Surrogate-model predictions

ML-estimated HSE06 predicts that the Zn-on-Si substitution as a nearest neighbour of substitutional In on the Si site in diamond cubic Si (Fd-3m) has an energy gain upon In_Si(0) + Zn_Si(+1) → In_Si–Zn_Si(+1) of 1.47 eV.

ML-predicted HSE06 gives C on O's site next to W on Hf's site in baddeleyite-type HfO2 a charge-neutral pair binding energy of 3.41 eV.

ML-HSE06 predicts that an As atom occupying an O site beside Al on the Zr site in HfZrO4 (Pc) (an ordered alloy) has a neutral complex dissociation energy of 2.91 eV.

estimated HSE06 predicts that a complex of one Li atom in place of a host Al atom and the O vacancy at nearest-neighbour separation in α-Al2O3 has a binding energy of the pair in charge state -2 of 0.24 eV.

ML-HSE06 predicts that a single Mo atom replacing Ga and interstitial Ni on neighbouring sites in β-Ga2O3 has an energy released by the reaction Mo_Ga(0) + Ni_i(+1) → Mo_Ga–Ni_i(+1) of 0.34 eV.

estimated HSE06 gives substitutional Si on the N sublattice beside substitutional O on the N sublattice in wurtzite GaN a fixed-charge binding energy for O_N(+1) + Si_N(0) → O_N–Si_N(+1) of 0.14 eV.

ML-predicted HSE06 gives an interstitial F atom in the first coordination shell of Mg on the Si sublattice in 4H-SiC a binding energy (positive if they attract) (Mg_Si(-1) + F_i(+1) → Mg_Si–F_i(0)) of 2.03 eV.

ML-estimated HSE06 gives a single Mg atom replacing La next to Hf on the La sublattice in hexagonal La2O3 a fixed-charge binding energy (q = -2) of 0.24 eV.

ML-predicted HSE06 gives N substituting for As next to Te in place of one As atom in zinc-blende BAs an energy lowering upon pairing, N_As(0) + Te_As(+1) → N_As–Te_As(+1) of 0.21 eV.

surrogate HSE06 predicts that Li on Al's site next to interstitial H in rhombohedral LaAlO3 has a reaction energy gain for Li_Al(0) + H_i(+1) → Li_Al–H_i(+1) of 0.85 eV.

estimated HSE06 predicts that the first-neighbour pair formed by Mg at a site normally held by Zn and Ti substituting for In in InGaZnO4 (P2/m) (an ordered alloy) has a binding energy for E_F pinned at the conduction band's bottom of 0.04 eV.

estimated HSE06 predicts that S on N's site next to interstitial Al in wurtzite AlN (P63mc) has an equilibrium binding energy at the conduction band's bottom of 0.91 eV.